Estimated by a model fitted to DFT

## o-hafnium dioxide (Pca2_1), As at the Hf position adjacent to S at the O position (AsHf–SO)
ML-estimated HSE06 results
remark: shallow levels aren't counted
(5+/7+) thermodynamic transition level below the conduction band edge: 5.58 eV

## β-gallia, Te at the O position adjacent to a Li interstitial (Te(O)–Li(i))
ML-predicted HSE06 results
binding energy of the complex (Te(O)^4+ + Li(i)^+ → (Te(O)–Li(i))^5+, isolated defects minus complex): -0.81 eV

## 4H-carborundum, Cl at the Si position adjacent to a vanadium interstitial
ML-estimated HSE06 results
remark: shallow levels aren't counted
acceptor ionization energy (−/0): 2.6 eV

## alpha-aluminium oxide, Zr at the Al position adjacent to a Ni interstitial (Zr(Al)–Ni(i))
ML-predicted HSE06 results
remark: shallow levels aren't counted
(0/+) thermodynamic transition level above the valence band edge: 5.89 eV